interface between HfGa₃ and InGaAs₂(001) by ML-r2SCAN with HSE06 band edges (remark: this method failed a lab check) -> hole barrier 0.7 eV
LiCdRePtF₁₂ (space group R3̄, #148) by ML-r2SCAN shifted to the HSE06 gap -> onset of direct absorption at 10 per μm 4.1 eV
Sr₆NdGaO₁₇ (space group P1̄, #2) by ML-r2SCAN -> reflectance below the gap 0.08
Ca₄Ni (space group Cmce, #64) by ML-r2SCAN+rVV10 -> elastic constant (C12) 14 GPa
C17H13N (space group C2/c) by ML-r2SCAN shifted to the HSE06 gap + SOC -> efficiency of an ideal solar cell 0.5 μm thick by direct absorption 1 %
Zr₈Bi₂Se (space group P4̄m2, #115) by ML-r2SCAN -> colour CIELAB (L*) 77
BiPd₉Sb₂ (space group P4/mmm, #123) by ML-r2SCAN -> interband ε2 (5 eV) 7.0
TaC(100) grown on SnSe₂(0001) by ML-r2SCAN+rVV10 -> interface dipole -1.8 eV
La₂Rh₂Al (space group Immm, #71) by ML-r2SCAN -> reflectance (550 nm) 48 %
Sr₄ReZn₃ (space group Pmm2, #25) by ML-r2SCAN -> density 4.9 g/cm³
La₄Mn₂Zn₅Ni₄Ge₈Pd₆ (space group Cm, #8) by ML-r2SCAN -> elastic constant (C12) 76 GPa
Ti6Pd5Sn (space group Immm) by ML-r2SCAN -> elastic constant (C66) 72 GPa